Estimates, from a fitted model

# ML-estimated enthalpy of formation [eV/atom]; ML-estimated rigidity modulus [gigapascals]
NiGe2O5 is -1.80, 82
RbBrCl2 (R-3m, No. 166) is -1.22, 4.97
osmium(VI) oxide (OsO3) is -0.96, 109
Sc2Al (Pnma, No. 62) is -0.44, 42.2
Rb2AgSbCl6 is -1.45, 8.5
K2Li2SeO5 is -1.82, 20.1
Cd2Bi6 is -0.01, 10.0
LaNi is -0.27, 13.8
Eu3Zn4 is -0.34, 19.1
B4AsF9 is -2.56, 5.1
Ni3As2F12 is -2.14, 26.4
lithium tetrafluoroantimonate(III) (LiSbF4) is -2.65, 14.3
Te3Al1.9Ga0.1 is -0.68, 15.2
K9InAs35 is -0.26, 10.7
scandium(III) bromide (ScBr3) is -1.99, 10.0
GaCo2I7 is -0.44, 7.8
RhAu is 0.12, 58
V0.73Mo0.27O2 is -2.37, 86
S2Br is -0.11, 6.0
FeSbCl6 (P2_1/c, No. 14) is -0.96, 7.3
Ni3WO6 is -1.65, 78
SrSb is -1.07, 20.4
sodium erbium tetrafluoride (NaErF4) is -4.00, 33.6
CaY2O4 is -3.74, 68
Sb3S5 is -0.28, 16.2
YBe13 is -0.18, 124
Hf4Pb (P6_3/mmc, No. 194) is -0.25, 48.6
HfAg3 is -0.08, 43.8
Sb3N is 0.16, 30.0
Ba0.3La0.7FeO3 is -2.74, 75
VCu3 is 0.09, 56
SnIF is -1.39, 9.3